Neither calculated nor measured, every value below is a machine-learned model's estimate of what the named method would find. Some random noise has been added.

The table lists the ML-predicted HSE06 incremental binding energy (separate cluster and interstitial minus the combined complex, all neutral) for the defect in silicon made by adding H at an interstitial site to the vacancy-dopant cluster Ga3V as 2.17 eV.
If you need the pair stabilization energy (energy saved by combining two neutral defects into a neutral complex) for a complex of one Ni atom in an interstitial position and one Au atom in place of a host Ge atom at nearest-neighbour separation in SiGe, ordered as zinc blende (the real alloy is random), ML-predicted HSE06 gives 1.2 eV.
With the ML-predicted HSE06 functional, the pair binding energy (energy of the isolated neutral defects minus that of the neutral pair) for SiGe (F-43m) containing the F_Ge substitutional defect and Mn occupying one Si site as nearest neighbours works out to 2.53 eV.
The predicted pair binding strength (energy by which the neutral pair lies below its separate neutral constituents) for the S-on-O substitution paired with one Sb atom in place of a host O atom at nearest-neighbour distance in HfZrO4 (Pc), using ML-predicted HSE06, is 0.7 eV.
According to ML-predicted HSE06, the neutral-pair binding energy (positive when the pair is more stable than its separate neutral parts) for Mg on the Si sublattice and Na at an interstitial site in adjacent positions in the Si lattice equals 1.5 eV.
With ML-predicted r2SCAN, the relaxed adhesion energy (work per area to split the interface, minimized over which surface keeps the impurity) for the Mo(110)/LaScO3(010) (orthorhombic perovskite structure) interface with B at 1 monolayer coverage (remark: not checked against measurements) is about 1.87 J/m².
The segregation energy (best interface site versus semiconductor bulk, negative values favour pile-up) for an interface between EuSi2 (ThSi2 type) and SiGe(001) containing one Bi atom in place of a host Si atom (remark: an idealized interface), according to ML-predicted r2SCAN, is about -1.55 eV.
For the nearest-neighbour configuration of an extra Co atom between lattice sites and substitutional Sc on the Si site in Si, we find the ML-predicted HSE06 neutral-state binding energy to be 1.8 eV.
The value we adopt for the ML-predicted HSE06 defect-pair binding energy (all species neutral, positive for attraction) of one Na atom in an interstitial position adjacent to Si substituting for O in cuprite Cu2O is about 1.3 eV.
Note that the ML-predicted HSE06 defect binding energy (pair and separate parts all uncharged, positive means bound) for a complex of a single Ta atom replacing Al and the H-on-O substitution at nearest-neighbour separation in α-Al2O3 is 2.47 eV.
The short answer is that the ML-predicted HSE06 defect-defect binding energy for a complex of a single H atom replacing O and an interstitial Cu atom at nearest-neighbour separation in monoclinic ZrO2 (remark: all defects neutral) is about 2.6 eV.
Here the pair dissociation energy (energy needed to split the neutral pair into isolated neutral defects) for the Cr interstitial with the Sb-on-O substitution as its nearest neighbour in fluorite CeO2 is given by ML-predicted HSE06 as 1.7 eV.
If ML-predicted HSE06 is used for a cluster of two Bi and two Se substituted next to a vacancy in silicon (remark: all defects neutral), the resulting overall binding energy is 9.2 eV.
For substitutional W next to the Au_i defect in silicon (remark: all defects neutral), ML-predicted HSE06 gives the pair binding energy as 3.08 eV.
For the best-site segregation energy for As on a host lattice site placed at the NbGe2-on-Ge(110) interface (remark: an idealized interface), the ML-predicted r2SCAN value is -1.06 eV.
